# Learned estimates of DFT results for known or invented materials

When tetragonal FeCrWO6 (P42nm, #102) is calculated with ML-r²SCAN+U, the mean linear thermal expansion at 300 K is 5.1 ppm/K.

When orthorhombic MgNiGa (Cmcm, #63) is calculated with ML-r²SCAN, quasi-harmonic to first order, the mean linear thermal expansion at 300 K by r2SCAN is 15.3 10⁻⁶/K.